Rough figures, taken from calculations and perturbed at random

{"formula": "AlAs", "sg": "F-43m", "case": "S migration by the vacancy mechanism, zinc-blende, on As's site, paired with a vacancy of As, charge +2", "xc": "approximate r2SCAN", "remark": "The guest and the vacancy have formal charges of one sign, so they may repel, and be kept together only by the definition", "migration barrier for 3D percolation [eV]": 2.86}
{"formula": "Y2O3", "sg": "Ia-3", "case": "He migration by the interstitial mechanism, bixbyite, charge 0", "xc": "approximate HSE06", "migration barrier for 3D percolation [eV]": 0.52}
{"formula": "corundum Al2O3", "sg": "R-3c", "case": "Co diffusing interstitially, +1 charge state, unpaired electrons: 2", "xc": "approximate HSE06", "2D migration barrier in the (0 0 1) plane [eV]": 2.8}
{"formula": "hexagonal La2O3", "sg": "P-3m1", "case": "diffusion of O-site N via O vacancies, +1 charge state", "xc": "approximate r2SCAN", "2D migration barrier in the (0 0 1) plane [eV]": 0.51}
{"formula": "TiO2", "sg": "I41/amd", "case": "Sb migration by the interstitial mechanism, anatase, charge +5", "xc": "approximate r2SCAN", "remark": "In r2SCAN a form with the displaced host atom further from the guest, or the host further rearranged, lies up to 0.4 eV below the lowest compact form", "migration barrier for 3D percolation [eV]": 2.48}
{"formula": "ordered ferroelectric Hf0.5Zr0.5O2", "sg": "Pc", "case": "Cr diffusing interstitially, +3 charge state, unpaired electrons: 3", "xc": "approximate HSE06", "migration barrier height along [1 0 0] [eV]": 3.93}
{"formula": "GaP", "sg": "F-43m", "case": "Ta migration by the interstitial mechanism, zinc-blende, charge +2, unpaired electrons: 3", "xc": "approximate HSE06", "remark": "If the spin changes on the way, to 1 unpaired electrons, the barrier in r2SCAN could be as low as 1.89 eV; If the spin changes on the way, to 1 unpaired electrons, the barrier in HSE06 could be as low as 2.06 eV", "migration barrier for 3D percolation [eV]": 2.19}
{"formula": "rock salt TiN", "sg": "Fm-3m", "case": "O diffusing interstitially", "xc": "approximate r2SCAN", "migration barrier for 3D percolation [eV]": 1.24}
{"formula": "zinc blende CdTe", "sg": "F-43m", "case": "Cu diffusing interstitially, +1 charge state", "xc": "approximate HSE06", "migration barrier for 3D percolation [eV]": 0.33}
{"formula": "zinc blende GaAs", "sg": "F-43m", "case": "Al diffusing interstitially, +1 charge state", "xc": "approximate r2SCAN", "migration barrier for 3D percolation [eV]": 1.81}
{"formula": "wurtzite ZnO", "sg": "P63mc", "case": "diffusion of Zn-site Ti via Zn vacancies, neutral", "xc": "approximate r2SCAN", "2D migration barrier in the (0 0 1) plane [eV]": 1.29}
{"formula": "bixbyite Sc2O3", "sg": "Ia-3", "case": "Sn diffusing interstitially, neutral", "xc": "approximate r2SCAN", "migration barrier for 3D percolation [eV]": 3.1}
{"formula": "C54 TiSi2", "sg": "Fddd", "case": "diffusion of Ti-site vanadium via Ti vacancies", "xc": "approximate r2SCAN", "migration barrier height along [0 1 1] [eV]": 3.68}
{"formula": "zinc blende ZnTe", "sg": "F-43m", "case": "Ti diffusing interstitially, +1 charge state, unpaired electrons: 3", "xc": "approximate HSE06", "migration barrier for 3D percolation [eV]": 1.94}
{"formula": "fluorite-type CaF2", "sg": "Fm-3m", "case": "diffusion of Ca-site Zn via Ca vacancies, -2 charge state", "xc": "approximate HSE06", "migration barrier for 3D percolation [eV]": 1.93}
{"formula": "α-quartz GeO2", "sg": "P3121", "case": "Mo diffusing interstitially, +2 charge state, unpaired electrons: 2", "xc": "approximate HSE06", "migration barrier height along [0 0 1] [eV]": 0.89}